Machine-learning estimates, not calculations

Q: What does ML-predicted r2SCAN+rVV10 give for P-3m1 PtSe2(0001) on Pm-3m Sc3InN(110)?
A: The interfacial work of separation is 1.77 J m-2.

Q: What does ML-predicted r2SCAN+rVV10 give for TaAs (101) on V3Sn (111)?
A: The interfacial work of separation is 3.82 J m-2.

Q: What does ML-predicted r2SCAN+rVV10 give for Pt(001) on YF3(111) (β-YF3 structure) (remark: this method failed a lab check: a work of adhesion's change between two substrates)?
A: The interfacial work of separation is 0.6 J m-2.

Q: What does ML-predicted r2SCAN+rVV10 give for Al-ended LiAlO2 (101) covered by Mo (110) (remark: this method failed a lab check: a work of adhesion's change between two substrates)?
A: The interfacial work of separation is 2.14 J m-2.

Q: What does ML-predicted r2SCAN+rVV10 give for V2AlC (10-10) on MgSb2O6 (101) (remark: this method failed a lab check: work of separation)?
A: The interfacial work of separation is 2.06 J m-2.

Q: What does ML-predicted r2SCAN+rVV10 give for Zn3Mo2O9 (001) on RbDyS2 (0001)?
A: The interfacial work of separation is 0.46 J m-2.

Q: What does ML-predicted r2SCAN+rVV10 give for Cu3Au (111) on Mo (111)?
A: The interfacial work of separation is 3.52 J m-2.

Q: What does ML-predicted r2SCAN+rVV10 give for ThIr5 (0001) on Ta3B2 (111)?
A: The interfacial work of separation is 6 J m-2.

Q: What does ML-predicted r2SCAN+rVV10 give for corundum-type Ga2O3 (11−20) covered by TiAl (101) (remark: this method failed a lab check: a work of adhesion's change between two substrates)?
A: The interfacial work of separation is 2.62 J m-2.

Task: estimate the ML-predicted r2SCAN+rVV10 result for Ir(001) on Y2Si2O7(110) (thortveitite structure) (remark: this method failed a lab check: a work of adhesion's change between two substrates).
Answer: interfacial work of separation 1.43 J m-2

Task: estimate the ML-predicted r2SCAN+rVV10 result for Pd2Si (10-10) on CsAgO (100) (remark: this method failed a lab check: work of separation).
Answer: interfacial work of separation 0.78 J m-2

Q: What does ML-predicted r2SCAN+rVV10 give for CaAg (010) on cubic CdS (111)A (remark: this method failed a lab check: work of separation)?
A: The interfacial work of separation is 1.49 J m-2.

Q: What does ML-predicted r2SCAN+rVV10 give for YbHg (100) on KI (110) (remark: this method failed a lab check: work of separation)?
A: The interfacial work of separation is 0.45 J m-2.

Task: estimate the ML-predicted r2SCAN+rVV10 result for Cu (100) on ZnF2 (100) (remark: this method failed a lab check: work of separation).
Answer: interfacial work of separation 0.57 J m-2

Q: What does ML-predicted r2SCAN+rVV10 give for ScGe (111) on YbIn (100)?
A: The interfacial work of separation is 1.79 J m-2.

Task: estimate the ML-predicted r2SCAN+rVV10 result for Pd3Sn (100) on BaTe3 (001) (remark: this method failed a lab check: work of separation).
Answer: interfacial work of separation 1.93 J m-2